Q: What does ML-r2SCAN+rVV10 shifted to the HSE06 gap give for K3Sr2USe6 (C2/m, #12)?
A: The optical absorption edge at 1 μm⁻¹ (direct transitions only) is 2.71 eV.

Q: What does ML-r2SCAN+rVV10 shifted to the HSE06 gap give for CsRbSn2S3 (C2, #5)?
A: The long-wavelength limit of the optical refractive index n∞ is 2.31.

Q: What does ML-hybrid DFT (HSE06) give for RaAs8 (20-3) (P-1, #2) (from the bulk band edges)?
A: The CBM depth below vacuum is 3.63 eV.

Q: What does ML-DFT (r2SCAN) give for orthorhombic Fe2W3O12?
A: The energy gain of the FM state over the most stable alternative spin configuration is -15 meV per magnetic atom.

Task: estimate the ML-DFT (r2SCAN) result for Ca2Mg5Si8O22(OH)2 (C2/m, #12).
Answer: predicted band-gap deformation potential dE_g/d ln V -4.63 eV

Task: estimate the ML-DFT (r2SCAN) result for Nb2Ni5Si (Pbam, #55).
Answer: spectral reflectance R(λ) at 633 nm 58.3 %

Task: estimate the ML-DFT (r2SCAN) result for glaserite-type K3TmV2O8.
Answer: electron effective mass along [001] 3.6 m₀

Q: What does ML-hybrid DFT (HSE06) give for Tl2SeO6 (C2/c)?
A: The predicted minimum direct band gap is 1.42 eV.

Task: estimate the ML-r2SCAN with HSE06 band edges result for GaN(0001) contacted by HfSi (remark: this method failed a lab check).
Answer: p-type Schottky barrier 2.63 eV

Task: estimate the ML-r2SCAN shifted to the HSE06 gap result for RbSrRhF6 (Imma, #74).
Answer: optical absorption edge at 1 μm⁻¹ (direct transitions only) 3.69 eV

Q: What does ML-DFT (r2SCAN) give for Ge6Rh5Ir (Cmmm, #65)?
A: The imaginary part of the dielectric constant at a wavelength of 633 nm is 19.2.

Q: What does ML-DFT (r2SCAN) give for BaGeB2C3 (Cmce, #64) (300 K)?
A: The percentage contribution of tunneling to thermal conductivity is 1.4.